Neural-network predictions for real and hypothetical materials (not first-principles results):

With ML-r2SCAN with HSE06 band edges, we obtain for the Ti vacancy in BaN4TiZn3 in Cm (in the growth environment that most promotes this defect) (remark: further charges may be stable) a formation energy with the Fermi level at midgap of 4.6 eV.
Calculations on a Se-on-Cd antisite in ordered Mg0.25Cd0.75Se in I-42m (in the growth environment that most promotes this defect) with ML-r2SCAN with HSE06 band edges (remark: further charges may be stable) yield a formation energy with the Fermi level at midgap of 1.6 eV.
With ML-r2SCAN with HSE06 band edges, we obtain for the O self-interstitial in O4SnTi in P2/c (in the growth environment that most promotes this defect) (remark: further charges may be stable) a formation energy with the Fermi level at midgap of 3.5 eV.
With ML-r2SCAN with HSE06 band edges, we obtain for a Pm atom occupying a Nb lattice site in Nb2O5 in C2/m (in the growth environment that most promotes this defect) (remark: further charges may be stable) a formation energy with the Fermi level at midgap of 3.4 eV.
Calculations on N on O's site in SrO2 in P3121 (in the growth that favours it most) with ML-r2SCAN with HSE06 band edges (remark: further charges may be stable) yield a formation energy with the Fermi level at midgap of 3.1 eV.
With an ML model of the study of a defect (r2SCAN, against HSE06's band edges, with one trapped carrier's self-interaction removed), we obtain for N on O's site in YCuW2O8 in P2/c (remark: further charges may be stable) an E_f(defect) at EF = (EV + EC)/2 for the most favorable chemical potentials of 2.4 eV.
With an ML model of the study of a defect (r2SCAN, against HSE06's band edges, with one trapped carrier's self-interaction removed), we obtain for a vanadium atom occupying an Y lattice site in Mo3O12Y2 in Pba2 (remark: further charges may be stable) an E_f(defect) at EF = (EV + EC)/2 for the most favorable chemical potentials of 1.0 eV.
With ML-r2SCAN with HSE06 band edges, we obtain for the O vacancy in Fe3GaKNb13O39 in P-1 (in the growth environment that most promotes this defect) (remark: further charges may be stable) a formation energy with the Fermi level at midgap of -0.2 eV.